A fitted model's guesses for known or invented materials (not first-principles results):

Calculations on CaGa2SiO6 (P-1) with ML-r²SCAN+U (remark: without LO-TO splitting) yield a maximum zone-center phonon frequency (no LO-TO splitting) of 999 cm⁻¹.
With ML-DFT (r2SCAN), we obtain for IrMnNiSi (#216) (remark: without LO-TO splitting) a maximum zone-center phonon frequency (no LO-TO splitting) of 293 cm⁻¹.
With ML-r²SCAN+rVV10, we obtain for LiSbO3 (#148) (remark: without LO-TO splitting) a maximum zone-center phonon frequency (no LO-TO splitting) of 684 cm⁻¹.
Calculations on CrPdSbO6 (#102) with ML-r²SCAN+U (remark: without LO-TO splitting) yield a maximum zone-center phonon frequency (no LO-TO splitting) of 764 cm⁻¹.
With ML-r²SCAN+U, we obtain for CrTl2OBr5 (#3) (remark: without LO-TO splitting) a maximum zone-center phonon frequency (no LO-TO splitting) of 663 cm⁻¹.
With ML-DFT (r2SCAN), we obtain for Si3Se5S (#84) (remark: without LO-TO splitting) a maximum zone-center phonon frequency (no LO-TO splitting) of 560 cm⁻¹.
With ML-DFT (r2SCAN), we obtain for Al6PuNa6Te3O24 (#8) (remark: without LO-TO splitting) a maximum zone-center phonon frequency (no LO-TO splitting) of 850 cm⁻¹.
With ML-HSEsol, we obtain for Zn2GeO4 (#62) (remark: without LO-TO splitting) a maximum zone-center phonon frequency (no LO-TO splitting) of 839 cm⁻¹.